Machine-learning estimates, not calculations

rutile TiO2, Mn_i defect in the first coordination shell of C at a site normally held by Ti by ML-predicted HSE06 (remark: shallow levels aren't counted) => ε(+1/0) above the valence band maximum 2.84 eV
fluorite CaF2, C_F-Zr_Ca pair by ML-estimated HSE06 => pair binding energy (C_F(-2) + Zr_Ca(+1) → C_F–Zr_Ca(-1)) 2.52 eV
quartz-type GeO2, single Mg atom replacing Ge as a nearest neighbour of the P_O substitutional defect by surrogate HSE06 => binding energy for Mg_Ge(0) + P_O(+1) → Mg_Ge–P_O(+1) 4.6 eV
diamond cubic Si (Fd-3m), nearest-neighbour pair of an extra Cu atom between lattice sites and the Au-on-Si substitution by surrogate HSE06 => binding energy (positive if they attract) (Au_Si(-1) + Cu_i(+1) → Au_Si–Cu_i(0)) 0.87 eV
rock-salt MgO, Na on Mg's site next to Nb on Mg's site by ML-HSE06 (remark: shallow levels aren't counted) => transition level above valence band (+1/0) 4.08 eV
4H-SiC, P_C substitution next to a vacant carbon site by ML-predicted HSE06 => binding energy (positive if they attract) (P_C(+1) + v_C(0) → P_C–v_C(+1)) 0.73 eV
θ-Al2O3, Ge_Al-Co_i complex by ML-predicted HSE06 (remark: shallow levels aren't counted) => +2/0 level relative to the VBM 4.3 eV
wurtzite AlN, carbon at an aluminum site next to a missing nitrogen atom by ML-HSE06 => energy gain upon C_Al(-1) + v_N(0) → C_Al–v_N(-1) 3.18 eV
CdTe, interstitial Pd atoms, q = 0, zinc-blende by estimated r2SCAN => migration barrier 0.48 eV
hafnon (HfSiO4), interstitial Fe atom directly beside the K-on-Hf substitution by ML-HSE06 => complex binding energy for total charge +3 2.34 eV
zinc-blende GaAs, complex of an extra Ga atom between lattice sites and substitutional Ge on the Ga site at nearest-neighbour separation by ML-HSE06 => fixed-charge binding energy for Ge_Ga(+1) + Ga_i(+1) + 2 e⁻ → Ge_Ga–Ga_i(0) 0.21 eV
β-Si3N4, extra Mn atom between lattice sites directly beside a single O atom replacing N by estimated HSE06 => binding energy (positive if they attract) (between neutral defects) 1.59 eV
monoclinic HfO2, Ni occupying one Hf site as a nearest neighbour of one Y atom in place of a host Hf atom by ML-predicted HSE06 (remark: shallow levels aren't counted) => energy of the -2/-3 transition above the valence band top 1.97 eV
sinoite (Si2N2O), vacancy of N next to a vacancy of N by ML-estimated HSE06 => binding energy of the complex formed via v_N(-1) + v_N(-1) → v_N–v_N(-2) 0.39 eV
wurtzite GaN, C_Ga-Fe_i pair by ML-estimated HSE06 => binding energy for C_Ga(+1) + Fe_i(0) + e⁻ → C_Ga–Fe_i(0) 1.57 eV
HfZrO4 (Pc), Li at a site normally held by Hf next to Li on the Hf sublattice, an ordered alloy by ML-estimated HSE06 => equilibrium binding energy at the host's own trapped hole's level 1.05 eV